# Surrogate-model predictions for possibly hypothetical materials (not first-principles results)

ML-r2SCAN gives SiO2/HfO2 (amorphous, oxide dipole layer with Ge/V = 50/50) (remark: a learned potential made the glass; this method failed a lab check; the HfO2 is largely crystalline) a ΔVT of -0.179 V.

ML-r2SCAN gives amorphous SiO2/HfO2 with an oxide layer of 75% Th and 25% Nb (remark: a learned potential made the glass; this method failed a lab check; the HfO2 is largely crystalline) a ΔVT of -0.289 V.

ML-r2SCAN predicts that amorphous SiO2/HfO2 with a mixed-oxide dipole layer (50% Ga, 50% Sn, 3.6×10¹⁴ cations/cm²) (remark: a learned potential made the glass; this method failed a lab check; the HfO2 is largely crystalline) has a ΔVT of 0.045 V.

ML-r2SCAN gives amorphous SiO2/HfO2 with an oxide layer of 50% Ga and 50% Pr (remark: a learned potential made the glass; this method failed a lab check; the HfO2 is largely crystalline) a ΔVT of -0.331 V.

ML-r2SCAN gives the a-SiO2/thorium oxide/a-HfO2 heterostructure (remark: a learned potential made the glass; this method failed a lab check; the HfO2 is largely crystalline) a ΔVT of -0.413 V.

ML-r2SCAN predicts that amorphous SiO2/HfO2 with an oxide layer of 75% P and 25% Po (remark: a learned potential made the glass; this method failed a lab check; the HfO2 is largely crystalline) has a ΔVT of -1.000 V.

ML-r2SCAN gives SiO2/HfO2 (amorphous, oxide dipole layer with Al/B = 50/50) (remark: a learned potential made the glass; this method failed a lab check; the HfO2 is largely crystalline) a ΔVT of 0.027 V.

ML-r2SCAN predicts that SiO2/HfO2 (amorphous, oxide dipole layer with Be/Pr = 50/50) (remark: a learned potential made the glass; this method failed a lab check; the HfO2 is largely crystalline) has a ΔVT of -0.331 V.

ML-r2SCAN predicts that amorphous SiO2/HfO2 with an oxide layer of 75% Ce and 25% Be (remark: a learned potential made the glass; this method failed a lab check; the HfO2 is largely crystalline) has a ΔVT of -0.424 V.

ML-r2SCAN gives SiO2/HfO2 (amorphous, oxide dipole layer with Li/Dy = 50/50) (remark: a learned potential made the glass; this method failed a lab check; the HfO2 is largely crystalline) a ΔVT of -0.673 V.

ML-r2SCAN predicts that SiO2/HfO2 (amorphous, oxide dipole layer with Po/Zr = 75/25) (remark: a learned potential made the glass; this method failed a lab check; the HfO2 is largely crystalline) has a ΔVT of -0.782 V.

ML-r2SCAN predicts that amorphous SiO2/HfO2 with an oxide layer of 75% Zr and 25% Li (remark: a learned potential made the glass; this method failed a lab check; the HfO2 is largely crystalline) has a ΔVT of -0.362 V.

ML-r2SCAN predicts that amorphous SiO2/HfO2 with an oxide layer of 50% Sr and 50% Zr, at 10.9×10¹⁴ cations/cm² (remark: a learned potential made the glass; this method failed a lab check; the HfO2 is largely crystalline) has a ΔVT of -0.695 V.

ML-r2SCAN gives SiO2/HfO2 (amorphous, oxide dipole layer with Ti/Ce = 75/25) (remark: a learned potential made the glass; this method failed a lab check; the HfO2 is largely crystalline) a ΔVT of -0.299 V.

ML-r2SCAN predicts that SiO2/HfO2 (amorphous, oxide dipole layer with Be/Mg = 50/50) (remark: a learned potential made the glass; this method failed a lab check; the HfO2 is largely crystalline) has a ΔVT of -0.148 V.

ML-r2SCAN predicts that amorphous SiO2/HfO2 with an oxide layer of 75% Sn and 25% Na (remark: a learned potential made the glass; this method failed a lab check; the HfO2 is largely crystalline) has a ΔVT of -0.449 V.